Values estimated by a neural network for possibly hypothetical materials (not calculations).

Ba2SrPd9 (space group R-3m) by ML-r²SCAN -> average imaginary part of the interband relative permittivity (800–2500 nm) 28
Lu2GdTiO6 (space group R3) by ML-PBEsol+U -> maximum thickness-shear-mode (TSM) coupling coefficient k² 2 %
AgAlTeS (space group I212121) by ML-r2SCAN+rVV10 -> F_vib(600 K) -174 meV per atom
K2NpS4 (space group I4/mmm) by ML-r²SCAN -> estimated electronic band gap E_g with SOC included 0.2 eV
NbCo2Sn15Ge12As2 (space group C2/m) by ML-r²SCAN -> DOS at E_F 0.20 per eV per atom
Ca3GeBr8 (space group R-3m) by ML-r2SCAN with spin–orbit coupling -> spin-splitting parameter α of the conduction band 0.000 eV Å
Cs2BaHf2O6 (space group I4/mmm) by ML-r²SCAN -> B/G 1.9
Sr2Mg3O5 (space group Immm) by ML-r2SCAN shifted to the HSE06 gap -> lowest photon energy with direct absorption coefficient α_dir ≥ 10 μm⁻¹ 5.8 eV